Crystal & Space group & Theory & Result \\
\hline
Ca$_{6}$Mg$_{2}$N & Fm-3m, no. 225 & ML-r2SCAN & formation energy from the elements -0.34 eV/atom \\
SnLaAgSe$_{2}$S & Fmmm, no. 69 & ML-HSE06 & estimated band gap 1.24 eV \\